Approximate values from a learned model for materials that may not exist:

With ML-r2SCAN, we obtain for CuHf2Si4 (space group Cmcm) a resistivity scaling figure of merit ρλ for the best axis of 17.4 ×10⁻¹⁶ Ω m². With ML-r2SCAN, we obtain for Bi4ZnCu3Ba2 (space group P-4m2) a resistivity scaling figure of merit ρλ for the best axis of 20.5 ×10⁻¹⁶ Ω m². With ML-r2SCAN, we obtain for RhScSi3 (space group I4mm) a resistivity scaling figure of merit ρλ for the best axis of 17.3 ×10⁻¹⁶ Ω m². Calculations on Cu11Zn4Mg3Sr (space group P4/mbm) with ML-r2SCAN yield a resistivity scaling figure of merit ρλ for the best axis of 10.6 ×10⁻¹⁶ Ω m². Calculations on AuRuTa2 (space group I4/mmm) with ML-r2SCAN yield a resistivity scaling figure of merit ρλ for the best axis of 7.6 ×10⁻¹⁶ Ω m². Calculations on Be6Hf2Si (space group C2/m) with ML-r2SCAN yield a resistivity scaling figure of merit ρλ for the best axis of 12.1 ×10⁻¹⁶ Ω m². Calculations on MoV4S4 (space group I4/m) with ML-r2SCAN yield a resistivity scaling figure of merit ρλ for the best axis of 19.4 ×10⁻¹⁶ Ω m². Calculations on Pt2PdBi14Ag14Ta (space group I4/mmm) with ML-r2SCAN yield a resistivity scaling figure of merit ρλ for the best axis of 16.2 ×10⁻¹⁶ Ω m². Calculations on Hf8Re9Ni4Mo3 (space group R-3m) with ML-r2SCAN yield a resistivity scaling figure of merit ρλ for the best axis of 17.1 ×10⁻¹⁶ Ω m². Calculations on SnInPd2 (space group I-4m2) with ML-r2SCAN yield a resistivity scaling figure of merit ρλ for the best axis of 11.5 ×10⁻¹⁶ Ω m². Calculations on Sn9Ga4Zr11 (space group Cmmm) with ML-r2SCAN yield a resistivity scaling figure of merit ρλ for the best axis of 19.5 ×10⁻¹⁶ Ω m². Calculations on Au5Sn2Pd5 (space group C2/m) with ML-r2SCAN yield a resistivity scaling figure of merit ρλ for the best axis of 11.5 ×10⁻¹⁶ Ω m². Calculations on HfNa6In5 (space group Immm) with ML-r2SCAN yield a resistivity scaling figure of merit ρλ for the best axis of 22.6 ×10⁻¹⁶ Ω m². Calculations on ordered CaMg1.5Zn0.5Si2 (space group P-4m2) with ML-r2SCAN yield a resistivity scaling figure of merit ρλ for the best axis of 17.3 ×10⁻¹⁶ Ω m². With ML-r2SCAN, we obtain for LaIr2GaSb (space group P4/nmm) a resistivity scaling figure of merit ρλ for the best axis of 14.2 ×10⁻¹⁶ Ω m². With ML-r2SCAN, we obtain for FeAs4 (space group C2/c) a resistivity scaling figure of merit ρλ for the best axis of 306 ×10⁻¹⁶ Ω m².